Machine-learning estimates, not calculations

ML-predicted HSE06 gives Zn on the Si sublattice paired with C on the O sublattice at nearest-neighbour distance in alpha-quartz SiO2 (space group P3221) an association energy for C_O(-1) + Zn_Si(-2) → C_O–Zn_Si(-3) of -1.6 eV.
surrogate HSE06 predicts that Mn on the Zn sublattice immediately neighbouring an interstitial Fe atom in wurtzite ZnO (space group P63mc) (remark: shallow levels aren't counted) has a ε(+3/+2) − E_V of 0.21 eV.
estimated HSE06 gives one Mn atom in an interstitial position immediately neighbouring a vacancy on the O sublattice in quartz-type GeO2 a binding energy for v_O(0) + Mn_i(0) → v_O–Mn_i(0) of 0.81 eV.
estimated HSE06 gives one S atom in place of a host O atom as a nearest neighbour of Ba at a site normally held by Ga in monoclinic Ga2O3 (remark: shallow levels aren't counted) a transition level for +4/+3 relative to the VBM of 0.86 eV.
estimated HSE06 predicts that a complex of a Cd_In substitution and Lu on the In site in bixbyite In2O3 (remark: shallow levels aren't counted) has a ε(+1/0) above the valence band maximum of 0.44 eV.
surrogate HSE06 gives a nearest-neighbor pair of a F interstitial and substitutional Fe on the Al sublattice in sapphire (Al2O3) (remark: shallow levels aren't counted) a thermodynamic charge transition level (+2/+1) from the valence band of 0.18 eV.
ML-predicted HSE06 predicts that a complex of Li at a Ga site and a vacant Ga site in wurtzite GaN (remark: shallow levels aren't counted) has an energy of the -3/-4 transition above the valence band top of 2.61 eV.
estimated HSE06 gives the S_N-Se_N complex in h-BN (space group P63/mmc) (remark: shallow levels aren't counted) a ε(+1/0) − E_V of 4.12 eV.
ML-predicted HSE06 gives a Sc_Zr substitution next to interstitial Cr in baddeleyite (ZrO2) a binding energy (positive if they attract) (Sc_Zr(0) + Cr_i(+3) → Sc_Zr–Cr_i(+3)) of 0.66 eV.
surrogate HSE06 gives Ta on Hf's site next to interstitial K in monoclinic HfO2 (space group P21/c) a binding energy of the pair in charge state 0 of 0.56 eV.
estimated HSE06 gives a nearest-neighbor pair of an O vacancy and a Hf_Sr substitution in tetragonal SrTiO3 (remark: shallow levels aren't counted) a transition level above valence band (+4/+2) of 3.27 eV.
estimated HSE06 gives the Ga_Sn-Mg_Sn complex in rutile SnO2 a binding energy for E_F pinned at the conduction band's bottom of -0.73 eV.
ML-estimated r2SCAN predicts that the +2 state of interstitial Fe in HfSiO4 (space group I41/amd) (zircon-type) has a long-range migration barrier of 0.66 eV.
ML-HSE06 predicts that Al on Si's site next to Be on Si's site in β-Si3N4 (space group P63/m) has a binding energy for Al_Si(0) + Be_Si(-1) → Al_Si–Be_Si(-1) of 0.59 eV.
ML-HSE06 predicts that the first-neighbour pair formed by C at a site normally held by O and Sb on the Hf sublattice in Hf0.5Zr0.5O2 in hafnia's polar orthorhombic form, with Hf and Zr in alternate (001) planes has a binding energy of the pair in charge state -3 of 0.02 eV.
surrogate HSE06 gives the Sc_Ga-Zr_Ga complex in zinc-blende GaAs (space group F-43m) a complex binding energy for total charge +1 of 0.03 eV.